Estimates from a network trained on simulations for real and hypothetical materials.

At the ML-r²SCAN+rVV10 level, Tl3BiTe3 [P213, #198] shows an estimated volume deformation potential of the band gap a_V of 2.57 eV.

According to ML-r²SCAN+U, ZnTcV(PO4)3 [Cc] has an estimated volume deformation potential of the band gap a_V of 0.86 eV.

At the ML-r²SCAN+rVV10 level, Li2ZnSiSe3S [Cm, #8] shows an estimated volume deformation potential of the band gap a_V of -2.28 eV.

According to ML-r²SCAN+rVV10, Ba4ZnPbBr24 [P63/mmc] has an estimated volume deformation potential of the band gap a_V of 0.98 eV.

According to ML-r²SCAN+rVV10, BaLaCuTeS2 [Cmcm] has an estimated volume deformation potential of the band gap a_V of -0.64 eV.

At the ML-r²SCAN level, Sr3Hf2N4O [P2221] shows an estimated volume deformation potential of the band gap a_V of -1.74 eV.

According to ML-r²SCAN+U, Fe2NiV3O8 [C2, #5] has an estimated volume deformation potential of the band gap a_V of 1.65 eV.

According to ML-r²SCAN+rVV10, Ca5Sb4 [Cmce, #64] has an estimated volume deformation potential of the band gap a_V of 1.75 eV.

At the ML-r²SCAN level, Li3B4O6N [R3, #146] shows an estimated volume deformation potential of the band gap a_V of -7.83 eV.

According to ML-r²SCAN, Sc2Si2O5S2 [P212121, #19] has an estimated volume deformation potential of the band gap a_V of -1.51 eV.

At the ML-r²SCAN level, Fr2NaTlF6 [Fm-3m, #225] shows an estimated volume deformation potential of the band gap a_V of -2.44 eV.

At the ML-r²SCAN+U level, MgNiCr2O8 [C2/m] shows an estimated volume deformation potential of the band gap a_V of 1.46 eV.

At the ML-r²SCAN+U level, In3CrO6 [P4/mnc, #128] shows an estimated volume deformation potential of the band gap a_V of -2.76 eV.

At the ML-r²SCAN level, La4Hf3O12 [P-1, #2] shows an estimated volume deformation potential of the band gap a_V of -1.46 eV.

According to ML-r²SCAN, CuNb(SO4)2 [C2/m, #12] has an estimated volume deformation potential of the band gap a_V of 1.08 eV.

At the ML-r²SCAN level, RbCaAl3O6 [P-1, #2] shows an estimated volume deformation potential of the band gap a_V of -5.49 eV.